Surrogate-model predictions

{"formula": "anatase titanium dioxide", "sg": "No. 141", "case": "beryllium–aluminum defect pair (Be(Ti)–Al(Ti))", "xc": "surrogate HSE", "remark": "shallow levels aren't counted", "transition level (3-/1-) above E_v [eV]": 1.48}
{"formula": "monoclinic ZrO2", "sg": "P21/c", "case": "Re on Zr's site next to W on Zr's site", "xc": "ML-predicted HSE", "remark": "shallow levels aren't counted", "acceptor level (1-/0) above E_v [eV]": 4.6}
{"formula": "α-quartz silica", "case": "oxygen–sodium defect pair (O(i)–Na(i))", "xc": "surrogate HSE", "remark": "shallow levels aren't counted", "donor level (0/1+) above E_v [eV]": 2.76}
{"formula": "hafnium silicate", "sg": "No. 141", "case": "beryllium–tin defect pair (Be(i)–Sn(Si))", "xc": "ML-estimated HSE", "remark": "shallow levels aren't counted", "transition level (0/2+) above E_v [eV]": 4.23}
{"formula": "theta-aluminum oxide", "sg": "No. 12", "case": "silicon–magnesium defect pair (Si(O)–Mg(Al))", "xc": "estimated HSE", "remark": "shallow levels aren't counted", "transition level (1+/3+) above E_v [eV]": 2.65}
{"formula": "hafnia", "sg": "No. 29", "case": "nickel–tin defect pair (Ni(i)–Sn(Hf))", "xc": "ML-predicted HSE", "remark": "shallow levels aren't counted", "transition level (2-/0) above E_v [eV]": 4.54}
{"formula": "germanium", "case": "chlorine–fluorine defect pair (Cl(i)–F(Ge))", "xc": "surrogate HSE", "remark": "shallow levels aren't counted", "acceptor level (1-/0) above E_v [eV]": 0.72}
{"formula": "zinc-blende SiGe", "sg": "F-43m", "case": "Ni on Ge's site next to interstitial Na, an ordered alloy", "xc": "ML-estimated HSE", "remark": "shallow levels aren't counted", "acceptor level (1-/0) above E_v [eV]": 0.53}
{"formula": "gallium nitride", "case": "phosphorus–arsenic defect pair (P(Ga)–As(Ga))", "xc": "ML-estimated HSE", "remark": "shallow levels aren't counted", "double donor level (1+/2+) above E_v [eV]": 2.88}
{"formula": "zinc-blende GaAs", "sg": "F-43m", "case": "Mg on Ga's site next to interstitial N", "xc": "ML-estimated HSE", "remark": "shallow levels aren't counted", "double acceptor level (2-/1-) above E_v [eV]": 1.13}
{"formula": "IGZO", "sg": "No. 10", "case": "tin–beryllium defect pair (Sn(Ga)–Be(In)), atomically ordered alloy", "xc": "ML-predicted HSE", "remark": "shallow levels aren't counted", "double donor level (1+/2+) above E_v [eV]": 0.11}
{"formula": "beta-silicon nitride", "case": "zirconium–hafnium defect pair (Zr(Si)–Hf(Si))", "xc": "ML-estimated HSE", "remark": "shallow levels aren't counted", "acceptor level (1-/0) above E_v [eV]": 4.07}
{"formula": "magnesium oxide", "case": "tellurium–magnesium defect pair (Te(O)–Mg(O))", "xc": "surrogate HSE", "remark": "shallow levels aren't counted", "double acceptor level (2-/1-) above E_v [eV]": 5.25}
{"formula": "HfZrO4", "sg": "Pc", "case": "Al on Hf's site next to Re on Hf's site, an ordered alloy", "xc": "ML-predicted HSE", "remark": "shallow levels aren't counted", "double acceptor level (2-/1-) above E_v [eV]": 4.69}
{"formula": "disilicon dinitride oxide", "sg": "No. 36", "case": "tin–carbon defect pair (Sn(Si)–C(O))", "xc": "estimated HSE", "remark": "shallow levels aren't counted", "double donor level (1+/2+) above E_v [eV]": 0.36}
{"formula": "zinc oxide", "case": "fluorine–gallium defect pair (F(i)–Ga(O))", "xc": "ML-estimated HSE", "remark": "shallow levels aren't counted", "transition level (0/2+) above E_v [eV]": 1.45}